Values estimated by a neural network for possibly hypothetical materials:

crystal; method; remark; density [g/cc]
amorphous Ge7Hf78Si15; ML-r2SCAN+rVV10; a learned potential made the glass; 12.59
amorphous Si33Ga4Te63; ML-r2SCAN+rVV10; a learned potential made the glass; 4.36
amorphous 47.3SiO2–45.2GeO2–7.5Ta2O5 (mol%); ML-r2SCAN+rVV10; a learned potential made the glass; 3.57
amorphous 71SiO2–18GeO2–11HfO2 (mol%); ML-r2SCAN+rVV10; a learned potential made the glass; 3.09
amorphous Au76W13Ni7Si4; ML-DFT-r2SCAN; a learned potential made the glass; 14.96
amorphous Co51Si15B18Ti16; ML-DFT-r2SCAN; a learned potential made the glass; 6.85
amorphous Sb57P16Te27; ML-r2SCAN+rVV10; a learned potential made the glass; 5.76
amorphous 47.2Nb2O5–41.5La2O3–11.3ZrO2 (mol%); ML-r2SCAN+rVV10; a learned potential made the glass; 5.47
amorphous Sb42As7Se51; ML-r2SCAN+rVV10; a learned potential made the glass; 5.28
amorphous Zr0.92Ta0.08O0.215N1.217; ML-r2SCAN+rVV10; a learned potential made the glass; 5.94
amorphous 55Y2O3–32.6GeO2–12.4WO3 (mol%); ML-r2SCAN+rVV10; a learned potential made the glass; 5.32
amorphous 57ZnO–22GeO2–21ZrO2 (mol%); ML-r2SCAN+rVV10; a learned potential made the glass; 5.26
amorphous Co91Ta9; ML-DFT-r2SCAN; a learned potential made the glass; 10.10
amorphous Sb17P19Ge64; ML-r2SCAN+rVV10; a learned potential made the glass; 5.10
amorphous 71SiO2–29Bi2O3 (mol%); ML-r2SCAN+rVV10; a learned potential made the glass; 5.52
amorphous 50ZrO2–22Al2O3–28HfO2 (mol%); ML-r2SCAN+rVV10; a learned potential made the glass; 5.85